Estimated by a model fitted to DFT

1. monoclinic hafnium oxide (P21/c), Al_{Hf}–P_{Hf} pair: surrogate hybrid DFT (HSE06) binding energy E_b (positive means attraction) for Al_{Hf}⁻¹ + P_{Hf}⁺¹ -> (Al_{Hf}–P_{Hf})⁰ 0.78 eV